Surrogate-model predictions for materials that may not exist (not first-principles results):

Compound  Functional  Remark  Electron barrier from the first layer into the second [eV]
InxGa1−xP (x = 0.375)/In0.3125Al0.0625Ga0.625As heterostructure on In0.625Ga0.375P(110)  ML-HSE06 + SOC  this method failed a lab check  -0.28
AlxGa1−xSb (x = 0.0625)/In0.875Al0.125As0.4375P0.5625 heterostructure on Zn0.125Cd0.875Se(001)  ML-HSE06 + SOC  this method failed a lab check  -0.58
GaSb/In0.4375Al0.5625As0.3125Sb0.6875 on GaSb(001)  ML-HSE06 + SOC  this method failed a lab check  0.14
InAs/In0.125Al0.5Ga0.375As0.25Sb0.75 heterostructure on GaSb(110)  ML-HSE06 + SOC  this method failed a lab check  1.09
AlP/In0.8125Al0.125Ga0.0625Sb0.0625P0.9375 on GaAs(001)  ML-HSE06 + SOC  this method failed a lab check  0.28
AlP0.8125Sb0.1875/Al0.3125Ga0.6875As on GaAs(001)  ML-HSE06 + SOC  this method failed a lab check  0.46
AlAs0.25Sb0.75/In0.1875Al0.8125As0.375Sb0.625 on InAs(001)  ML-HSE06 + SOC  this method failed a lab check  0.05
InP/AlAs0.75Sb0.25 on InAs(001)  ML-HSE06 + SOC  this method failed a lab check  0.44
GaSb/InxGa1−xSb (x = 0.25) heterostructure on GaP0.25Sb0.75(110)  ML-HSE06 + SOC  this method failed a lab check  -0.15
InAs/In0.0625Al0.9375As0.375Sb0.625 on InAs(001)  ML-HSE06 + SOC  this method failed a lab check  1.20
Si1−xGex (x = 0.4375)/AlxGa1−xAs (x = 0.9375) heterostructure on GaAs(001)  ML-HSE06 + SOC  this method failed a lab check  0.30
InxAl1−xN (x = 0.375)/In0.0625Al0.4375Ga0.5N heterostructure on GaN(0001)  ML-HSE06 + SOC  this method failed a lab check  0.72
In0.9375Al0.0625As0.9375Sb0.0625/AlSb heterostructure on GaSb(001)  ML-HSE06 + SOC  this method failed a lab check  1.34
In0.1875Al0.8125P0.4375Sb0.5625/In0.125Ga0.875As0.1875Sb0.8125 heterostructure on GaAs(001)  ML-HSE06 + SOC  this method failed a lab check  0.13
InxGa1−xP (x = 0.5)/InxGa1−xP (x = 0.3125) heterostructure on GaAs(110)  ML-HSE06 + SOC  this method failed a lab check  0.03
Hg0.5625Zn0.1875Cd0.25Te/HgxMg1−xTe (x = 0.5625) heterostructure on CdTe(110)  ML-HSE06 + SOC  this method failed a lab check  0.36